Estimates, from a fitted model

# ML-estimated bulk modulus [GPa]; ML-estimated total thermal conductivity [W/(m K)]; ML-estimated highest phonon frequency [THz]; ML-estimated θ_D [K]; ML-estimated atomic volume Ω [Å³/atom]
Sb2Pb, 39 6.7 4.2 170 30
Cu0.4Ni0.6, 170 113 8.8 410 11.2
Sc3Si0.94Sn0.06S2, 90 24.5 11 480 18.7
Ge2Rh, 150 15.2 8.1 340 15.9
O3N (space group P-6m2), 9 3.51 56 220 13.8
GeCo3, 190 25.4 8.2 390 11.4
Co2.9Ni0.1O4, 220 9.5 20 520 9.4
Cu3HSe, 77 6.3 31 230 12.8
Y2B3HO8, 150 4.09 62 620 9.9
Ir0.65Re0.35, 370 62 5.5 440 14.2
Au0.1Ti0.9C0.98, 240 23.6 22 810 10.5
NdMnAsO0.79F0.21 (space group P4/nmm), 76 3.63 13 280 18.4
Li3NbSe4, 13 2.25 12 170 26
Ca2Mg, 24 66 6.5 290 35
Ni3Mo3N, 310 6.7 17 480 12.0
CeMn4Sb12, 63 1.71 6.2 250 24
ordered ZnSn0.5Ge0.5N2, 160 18.4 22 520 12.4
In4Nd2S9, 72 1.20 10 270 22
Mg6O5 (space group C2/m), 150 29.2 16 860 9.8
VC0.9283Ge0.0387, 270 26.3 21 880 9.5
RbAgS (space group Pnma), 21 0.72 8.0 160 28
Ga2H5, 9 4.80 73 250 13.5